Machine-learning estimates, not calculations

tetragonal CaGeN<sub>2</sub> (001) on top of cubic BeS (100) was studied in ML-predicted r²SCAN+rVV10, where its interface separation energy equals 1.93 J/m2.
Within ML-predicted r²SCAN+rVV10, Pa-3 PdSb2(100) on F-43m TbNiSb(100) (remark: this method failed a lab check: work of separation) is found to have an interface separation energy of 1.81 J/m2.
orthorhombic Si<sub>2</sub>CN<sub>4</sub> (100) on top of trigonal GaAsO<sub>4</sub> (01-12) was studied in ML-predicted r²SCAN+rVV10, where its interface separation energy equals 2.41 J/m2.
Within ML-predicted r²SCAN+rVV10, orthorhombic CuSe<sub>2</sub> (010) on top of rhombohedral As (0001) is found to have an interface separation energy of 0.32 J/m2.
monoclinic LuTaO<sub>4</sub> (11-1) on top of monoclinic InTaO<sub>4</sub> (010) was studied in ML-predicted r²SCAN+rVV10, where its interface separation energy equals 0.87 J/m2.
Na (110) on a rock salt-type ScN (001) substrate was studied in ML-predicted r²SCAN+rVV10 (remark: this method failed its lab check), where its work of interfacial separation per unit area equals 0.53 J/m2.
Within ML-predicted r²SCAN+rVV10, monoclinic Ni<sub>3</sub>Sn<sub>4</sub> (001) on top of rhombohedral KSmS<sub>2</sub> (10-14) (remark: this method failed a lab check: work of separation) is found to have an interface separation energy of 0.75 J/m2.
cubic VTc (110) on top of triclinic Ca<sub>2</sub>V<sub>2</sub>O<sub>7</sub> (001) was studied in ML-predicted r²SCAN+rVV10 (remark: this method failed a lab check: work of separation), where its interface separation energy equals 1.93 J/m2.